# Learned estimates of DFT results (not first-principles results)

Crystal; Space group; Theory; Remark; Result
non-crystalline TiNbBiOx (Ti:Nb:Bi = 70:25:5); -; ML-r2SCAN with HSE06's shift; "a learned potential made the glass; this method failed a lab check"; estimated Eg (Tauc) 3.96 eV
MnAlTeO6; Pc; ML-r2SCAN+U; -; shear modulus of elasticity 113 GPa